Properties predicted by machine learning:

orthorhombic GaInAs2 (space group Pmc21), native Ga interstitial by ML-r2SCAN with HSE06 band edges (remark: further charges may be stable) => transition level above valence band (+1/0) 0.72 eV
monoclinic BaZn2P2Se8 (space group P21/c), native Se interstitial by ML-r2SCAN with HSE06 band edges (remark: further charges may be stable) => transition level above valence band (+1/0) 0.47 eV
monoclinic Rb2GeSe3 (space group C2/m), I substitutional on Se by ML-r2SCAN with HSE06 band edges (remark: further charges may be stable) => transition level above valence band (+1/0) 1.43 eV
monoclinic RhCoKSe3 (space group P21/m), Mn substitutional on Rh by ML-HSE (remark: further charges may be stable) => transition level above valence band (+1/0) 0.09 eV